Machine-learning estimates for known or invented materials (not first-principles results).

With ML-r2SCAN meta-GGA, we obtain for ScV2 in I4/mmm a L* value of 77.2. With ML-r²SCAN+rVV10, we obtain for Cu (001) on top of tetragonal zirconia-type ZrO2 (001) (remark: this method failed a lab check) an equilibrium wetting angle θ_eq of 119 deg.